Crystal, Space group, Theory, m_h* (ab plane) [m_e]
CaZr(VO4)2, P-3, ML-r²SCAN+U, 3.7
Cd2SrK3Br9, P-3m1, ML-r²SCAN+rVV10, 1.56